{"compound": "Cs2RbTe3 (001)", "space_group": "#12", "method": "ML-r2SCAN", "E_vac − E_VBM [eV]": 3.3}